Crystal; Functional; Valence offset (film less substrate) [eV]
silicon nitride (10-10) [P6_3/m]/barium metasilicate (001) [P2_12_12_1] junction; ML-r²SCAN+rVV10 with HSE06 band edges; 2.15
molybdenum diselenide (0001) [P6_3/mmc]/barium chloride (001) [Pnma] junction; ML-r²SCAN+rVV10 with HSE06 band edges; 1.73
calcium orthogermanate (010) [Pnma]/Te2SO7(110) [Pmn2_1] junction; ML-r²SCAN+rVV10 with HSE06 band edges; -0.19
barium magnesium niobate (0001) [P-3m1]/bismuth metasilicate (100) [Cmc2_1] junction; ML-r²SCAN+rVV10 with HSE06 band edges; 0.28
Ba3Nb2O8(01-12) [R-3m]/silver zinc tin sulfide (110) [I-42m] junction; ML-r²SCAN+rVV10 with HSE06 band edges; -2.08
P-4m2 AlGaAs2(112) [zincblende (110)] on F-43m ZnSe(110); ML-r²SCAN+rVV10 with HSE06 band edges; 0.83
indium antimonide (110) [F-43m]/silver aluminum sulfide (110) [I-42d] junction; ML-r²SCAN+rVV10 with HSE06 band edges; 1.64
zirconium trisulfide (001) [P2_1/m]/LaOS(110) [Cmce] junction; ML-r²SCAN+rVV10 with HSE06 band edges; -1.64
lithium bromide (110) [Fm-3m]/magnesium bismuthate (110) [P4_2/mnm] junction; ML-r²SCAN+rVV10 with HSE06 band edges; 0.67
hafnium silicate (100) [I4_1/amd]/Rb2P3(001) [Fmmm] junction; ML-r²SCAN+rVV10 with HSE06 band edges; -6.12
cadmium germanium arsenide (110) [I-42d]/potassium tetrafluoroaluminate (001) [P4/mbm] junction; ML-r²SCAN+rVV10 with HSE06 band edges; 3.01
Ba2OTe(001) [P4/nmm]/cobalt aluminate (100) [Fd-3m] junction; ML-r²SCAN+rVV10 with HSE06 band edges; 1.79